Machine-learning estimates, not calculations

Q: What does ML-hybrid DFT (HSE06) give for the complex formed by a missing oxygen atom and an interstitial beryllium atom (v_O–Be_i) in monoclinic HfO2?
A: The binding energy of the complex for neutral pair from neutral constituents (> 0 is attractive) is 1.1 eV.